- GaAs0.0625P0.9375/Zn0.5Cd0.5S on Al0.375Ga0.625P(001): ML-HSE06 + SOC (remark: this method failed a lab check) electron barrier from the first layer into the second -0.52 eV
- CdS0.375Se0.5625Te0.0625/In0.125Al0.875As0.875P0.125 heterostructure, strained to Ge (110): ML-HSE06 + SOC (remark: this method failed a lab check) electron barrier from the first layer into the second 0.80 eV
- Hg0.625Zn0.375S0.8125Te0.1875/CdS heterostructure, strained to Zn0.0625Cd0.9375S (001): ML-HSE06 + SOC (remark: this method failed a lab check) electron barrier from the first layer into the second 0.47 eV
- Si0.8125Ge0.15625Sn0.03125/Si1−xGex (x = 0.875) heterostructure, strained to Si (001): ML-HSE06 + SOC (remark: this method failed a lab check) electron barrier from the first layer into the second 0.30 eV
- GaAs1−xSbx (x = 0.5625)/In0.0625Al0.625Ga0.3125As0.875Sb0.125 heterostructure, strained to In0.75Al0.25As (001): ML-HSE06 + SOC (remark: this method failed a lab check) electron barrier from the first layer into the second 0.30 eV
- Ge1−xSnx (x = 0.125)/Si0.59375Ge0.3125Sn0.09375 heterostructure, strained to Si (001): ML-HSE06 + SOC (remark: this method failed a lab check) electron barrier from the first layer into the second -0.18 eV
- AlxGa1−xAs (x = 0.0625)/In0.0625Al0.75Ga0.1875As0.8125P0.1875 heterostructure, strained to Zn0.25Mg0.75S (001): ML-HSE06 + SOC (remark: this method failed a lab check) electron barrier from the first layer into the second -0.05 eV
- InAs1−xPx (x = 0.875)/Zn0.3125Cd0.6875S0.4375Se0.5625 heterostructure, strained to GaAs0.5Sb0.5 (001): ML-HSE06 + SOC (remark: this method failed a lab check) electron barrier from the first layer into the second -0.06 eV
- InxGa1−xAs (x = 0.5625)/AlxIn1−xAs (x = 0.75) heterostructure, strained to GaP (001): ML-HSE06 + SOC (remark: this method failed a lab check) electron barrier from the first layer into the second 0.17 eV
- In0.6875Al0.3125As0.5625Sb0.4375/Al0.25Ga0.75As on InAs(001): ML-HSE06 + SOC (remark: this method failed a lab check) electron barrier from the first layer into the second -0.19 eV
- GaAs/Al0.6875Ga0.3125As0.6875Sb0.3125 heterostructure, strained to Sn (110): ML-HSE06 + SOC (remark: this method failed a lab check) electron barrier from the first layer into the second 0.85 eV
- In0.5Al0.5As/GaAs0.875P0.125 on GaAs(001): ML-HSE06 + SOC (remark: this method failed a lab check) electron barrier from the first layer into the second -0.05 eV